ML estimates (not simulated directly):

formula & space group & functional & remark & highest Γ-point phonon frequency [cm⁻¹] \\
\hline
Sc₂Mn(PO₄)₂ & P2₁/c & ML-r2SCAN+U & without LO-TO splitting & 1110 \\
HfTaSi & Fmmm & ML-r²SCAN & without LO-TO splitting & 385 \\
KYF₄ & Pmma & ML-r²SCAN & without LO-TO splitting & 473 \\
Ag2LiBe2F7 & P-421m & ML-r²SCAN & without LO-TO splitting & 883 \\
BiInTeO₆ & P3̄1c & ML-r²SCAN & without LO-TO splitting & 683 \\
BaTb2ZnO5 & Pnma & ML-r²SCAN & without LO-TO splitting & 611 \\
Zn₄OF₆ & P4₂/nmc & ML-r²SCAN & without LO-TO splitting & 579 \\
Sb₂P₅O₁₆ & Pc & ML-r²SCAN & without LO-TO splitting & 1325 \\
TaCo₂MoS₈ & P3̄m1 & ML-r2SCAN+rVV10 & without LO-TO splitting & 425 \\
AgAlS₂ & R3c & ML-r²SCAN & without LO-TO splitting & 457 \\
SrC18 & P-62m & ML-r²SCAN & without LO-TO splitting & 1456 \\
CsMoHP₂O₉ & P1̄ & ML-r²SCAN & without LO-TO splitting & 2534 \\
NaTaWN₄ & Pna2₁ & ML-r²SCAN & without LO-TO splitting & 1073 \\
Mn₃Ru₂ & P4/mmm & ML-r²SCAN & without LO-TO splitting & 269 \\
Na5Cu3Ge4O12 & C2/m & ML-r2SCAN+U & without LO-TO splitting & 816 \\
Sc₇B₄C₇ & I4/mmm & ML-r²SCAN & without LO-TO splitting & 1446 \\
LaYSb₂ & R3̄m & ML-r²SCAN & without LO-TO splitting & 166 \\
Sr₂MgNi₆Te₁₂ & I4/mmm & ML-r2SCAN+rVV10 & without LO-TO splitting & 259 \\
Ta₂GaSn₅Te₁₁ & Immm & ML-r2SCAN+rVV10 & without LO-TO splitting & 182 \\
DyScSiO₅ & P3̄1m & ML-r²SCAN & without LO-TO splitting & 968 \\
MgC₂O₅ & Cm & ML-HSE & without LO-TO splitting & 1714 \\
BaCuBAs₃ & P2₁ & ML-HSE & without LO-TO splitting & 706 \\
Ag₂ZnSnS₄ & I4̄2m & ML-HSE & without LO-TO splitting & 356 \\
C₂₀H₂₀CoI₂O₈ & P1̄ & ML-r2SCAN+rVV10 & without LO-TO splitting & 3461 \\